Estimates for ideal, clean interfaces

Task: estimate the estimated r2SCAN+rVV10 result for tetragonal AuI(001) with a hexagonal NbSe2(0001) overlayer (remark: this method failed a lab check: work of separation).
Answer: W_sep 0.27 J/m^2

Q: What does estimated r2SCAN+rVV10 give for rhombohedral LaAlO3(01-12) with a cubic ZnTe(100) overlayer?
A: The W_sep is 0.85 J/m^2.

Q: What does estimated r2SCAN+rVV10 give for cubic ScPd3(110) with a cubic Mo3Ga(110) overlayer?
A: The W_sep is 4.5 J/m^2.

Q: What does estimated r2SCAN+rVV10 give for orthorhombic VB(001) with a rhombohedral Zr3O(10-11) overlayer?
A: The W_sep is 3.96 J/m^2.

Task: estimate the estimated r2SCAN+rVV10 result for cubic CoSi(111) with a tetragonal Sn(110) overlayer.
Answer: W_sep 2.76 J/m^2

Task: estimate the estimated r2SCAN+rVV10 result for Ga(010) on Al-terminated 211 MAX-structured Nb2AlC(0001) (remark: this method has passed no lab check, and failed one on pairs that react).
Answer: W_sep 2.35 J/m^2

Q: What does estimated r2SCAN+rVV10 give for Fdd2 Y3Ge5(011) on P21/c Co2Al9(011)?
A: The W_sep is 2.12 J/m^2.

Task: estimate the estimated r2SCAN+rVV10 result for Fm-3m Pd(110) on C2/m Pt3Si(10-1).
Answer: W_sep 3.66 J/m^2

Q: What does estimated r2SCAN+rVV10 give for tetragonal PdS(101) with a tetragonal NaMgAs(001) overlayer?
A: The W_sep is 0.98 J/m^2.

Q: What does estimated r2SCAN+rVV10 give for rhombohedral Ga3PO7(11-20) with a cubic YPtSb(110) overlayer?
A: The W_sep is 2.31 J/m^2.

Q: What does estimated r2SCAN+rVV10 give for orthorhombic CuSbS2(001) with an orthorhombic Ir3Si4(100) overlayer (remark: this method failed a lab check: work of separation)?
A: The W_sep is 2.07 J/m^2.

Task: estimate the estimated r2SCAN+rVV10 result for P-3m1 Co2AlSi2(11-20) on Im-3m K(110).
Answer: W_sep 1.12 J/m^2

Task: estimate the estimated r2SCAN+rVV10 result for Tl(0001) on ruthenium diboride-structured RuB2(110) (remark: this method has passed no lab check, and failed one on pairs that react).
Answer: W_sep 1.54 J/m^2

Task: estimate the estimated r2SCAN+rVV10 result for Cr(110) on thortveitite-structured Sc2Si2O7(110) (remark: this method failed a lab check: a work of adhesion's change between two substrates).
Answer: W_sep 1.33 J/m^2

Task: estimate the estimated r2SCAN+rVV10 result for rhombohedral Ge4As2Te7(0001) with a cubic BaSnO3(100) overlayer.
Answer: W_sep 0.51 J/m^2

Task: estimate the estimated r2SCAN+rVV10 result for orthorhombic Ca2SnO4(010) with a cubic Li2S(110) overlayer.
Answer: W_sep 1.51 J/m^2

Task: estimate the estimated r2SCAN+rVV10 result for rhombohedral Cs2O(0001) with a tetragonal HfO2(100) overlayer.
Answer: W_sep 0.39 J/m^2

Task: estimate the estimated r2SCAN+rVV10 result for cubic Si(111) with a hexagonal Ti2GaN(0001) overlayer (remark: this method failed a lab check: work of separation).
Answer: W_sep 4.08 J/m^2

Task: estimate the estimated r2SCAN+rVV10 result for hexagonal TiB2(0001) with a tetragonal CoSn2(110) overlayer.
Answer: W_sep 3.74 J/m^2

Q: What does estimated r2SCAN+rVV10 give for cubic AgI(110) with a cubic TaC(100) overlayer (remark: this method failed a lab check: work of separation)?
A: The W_sep is 0.75 J/m^2.

Task: estimate the estimated r2SCAN+rVV10 result for Sr(001) on rhenium diboride-structured ReB2(10−10) (remark: this method has passed no lab check, and failed one on pairs that react).
Answer: W_sep 2.35 J/m^2

Q: What does estimated r2SCAN+rVV10 give for rhombohedral SrZrN2(10-14) with a rhombohedral BaSiF6(10-10) overlayer?
A: The W_sep is 0.51 J/m^2.

Q: What does estimated r2SCAN+rVV10 give for Rh(111) on Mo-terminated A15-structured Mo3Si(110) (remark: this method has passed no lab check, and failed one on pairs that react)?
A: The W_sep is 5.16 J/m^2.

Q: What does estimated r2SCAN+rVV10 give for monoclinic MoTe2(001) with a tetragonal W5Si3(100) overlayer?
A: The W_sep is 1.22 J/m^2.